Estimates, from a fitted model

Columns: ML-estimated optical dielectric constant; ML-estimated mean atomic volume [Å³ per atom]; ML-estimated hardness [gigapascals]; ML-estimated band gap energy [electron volts]; ML-estimated compression modulus [GPa]
H4SrZn: 3.96, 12.5, 2.86, 4.0, 33.9
Ce3MgGaS7: 5.4, 23, 4.34, 2.3, 64
TbFeS3: 9.8, 19.2, 3.43, 0.78, 82
Ni0.481P0.2Fe2.314O4: 5.4, 10.3, 8.4, 1.9, 186
TbBiO3: 5.1, 15.3, 5.3, 2.8, 91
Nd2Ba3TiO8: 4.27, 16.4, 6.3, 3.9, 106
Gd6BeCu3S13: 7.3, 19.9, 3.77, 2.0, 79
Ca9Ti4Bi9: 14.7, 29, 2.05, 0.11, 43.2
AsCl5: 3.38, 29, 0.64, 3.0, 7.6
Al0.84In0.16P: 7.6, 21, 6.7, 2.4, 83
In2FeS3.7Se0.3: 6.9, 22, 2.89, 1.4, 54
BaFePbO4: 4.96, 16.1, 4.04, 1.9, 82
As1.92P0.08O3: 3.61, 15.8, 1.63, 4.0, 20.0
Mn3Ni3P2Se9: 10.8, 20, 2.73, 1.1, 45.7
Ni2O5Yb2: 4.75, 11.2, 8.6, 3.0, 161
BaCr2NiO5: 4.53, 12.2, 8.7, 1.8, 117
H2Se (Pbcm): 3.40, 16.9, 0.85, 4.1, 8.3
MgCoP2O7: 2.74, 10.8, 7.8, 4.3, 87
EuMn3I2Br6: 3.76, 32, 0.94, 3.5, 19.2
La0.4In1.6Si2O7: 3.16, 12.1, 8.6, 5.0, 155
KMgCl3: 2.66, 24, 0.70, 7.9, 29.3
Rb2LiI3: 2.92, 41, 0.205, 5.4, 12.8
Bi4P6Se15: 11.4, 26, 1.22, 1.3, 28.7
Mg0.91Fe0.09O: 3.12, 9.5, 9.0, 4.3, 164
TbGaO3: 3.93, 11.3, 12.0, 5.0, 188
SrTbGaO4 (I4/mmm): 3.88, 13.0, 7.7, 4.9, 143
MnAs0.1Sb1.9O4: 4.22, 16.0, 2.62, 2.7, 48.4
RbMn(SO4)2: 2.71, 14.1, 3.66, 2.8, 30.7
LiPdBr3: 4.30, 25, 1.00, 1.9, 17.0
Tm2Mo2O7: 5.7, 12.1, 11.0, 0.33, 173
TlBiF4: 3.50, 17.2, 1.16, 4.2, 45.7
RbSi3F13: 1.67, 15.2, 2.36, 11.0, 12.6